Estimates from a network trained on simulations for real and hypothetical materials (not calculations).

[ML-r2SCAN meta-GGA] BaPtIrO6 (P312), calculated at 300 K: frequency below which heat is carried (90%) = 158 cm-1
[ML-r²SCAN+rVV10] TiN(100)/Mg(0001) interface: contact potential = -1.04 eV
[ML-r2SCAN meta-GGA] BaZn2Sn2 (C2/m): width of hyperbolic range = 0.000 eV
[ML-r2SCAN meta-GGA] Ta11FeGe24 (P2_1): lead of parallel spins over the best other order = -6 meV per magnetic atom
[ML-r2SCAN meta-GGA] Au2SbGeF6 (P-1): Young's modulus = 20.8 GPa
[ML-r²SCAN+rVV10 shifted to the HSE06 gap] Ir(HF2)F4 (C2/m): onset of direct absorption at 1 per μm = 2.14 eV
[ML-r²SCAN with HSE06 band edges] HoSbO4 (C2/c), Ho_i (remark: further charges may be stable; 4f levels left out): transition level below conduction band (+1/0) = 0.50 eV
[ML-r²SCAN+rVV10 shifted to the HSE06 gap] Rb4Ac2LaTbS8 (R-3m): refractive index at 589 nm (along c) = 2.11
[ML-r²SCAN+rVV10] Ba3Na3ScIn5Bi9P (R3m): density = 6.91 g/cm³
[ML-r²SCAN+U] AcCrMoO6 (P312): highest longitudinal phonon frequency at gamma = 750 cm-1
[ML-r²SCAN+rVV10] TbH2Cl (R-3m), at 300 K: tunnelling percent of conductivity = 1.3
[ML-r2SCAN meta-GGA] CaRhAgGe (P4/nmm): width of hyperbolic range = 0.000 eV